Task: estimate the ML-r2SCAN with hybrid band edges result for amorphous La<sub>0.9</sub>Ca<sub>0.1</sub>O<sub>1.45</sub> deposited on GaN (remark: a learned potential made the glass; this method failed a lab check).
Answer: conduction-band offset (insulator minus the semiconductor) 1.65 eV

Q: What does ML-r2SCAN give for LaBiV2O8 (I-4m2)?
A: The valence-band hole effective mass is 1.64 m0.

Q: What does ML-r2SCAN+rVV10 give for P6<sub>3</sub>/mcm Ti<sub>5</sub>Si<sub>3</sub> (10-10)/Fm-3m ZrN (100) (remark: this method failed a lab check)?
A: The separation work is 2.95 J/m².

Q: What does ML-HSE06 give for BaSr5Ag (P21/m)?
A: The predicted band gap E<sub>g</sub> is 0.00 eV.

Task: estimate the ML-r2SCAN result for Bi<sub>4</sub>Gd<sub>4</sub>CaO<sub>13</sub> (C2/m).
Answer: ε<sub>∞</sub> 4.85

Task: estimate the ML-r2SCAN result for Fe<sub>17</sub>Mn<sub>12</sub>(110) (I-43m).
Answer: surface energy 2.04 J/m²

Q: What does ML-r2SCAN+U+rVV10 and HSE06 give for Mn5BO4F23 (C2/c)?
A: The static ε<sub>r</sub> is 5.52.

Task: estimate the ML-r2SCAN result for Ge<sub>10</sub>Si<sub>3</sub>O<sub>26</sub> (P4<sub>2</sub>/mnm).
Answer: G-modulus 165 GPa